1. orthorhombic Br1 H2 O2 Y1 [Pnma]: ML-r2SCAN+rVV10 (remark: without LO-TO splitting) highest zone-center phonon 3775 cm-1
2. monoclinic B2 Be1 Na2 O5 [P2_1]: ML-r²SCAN (remark: without LO-TO splitting) highest zone-center phonon 1468 cm-1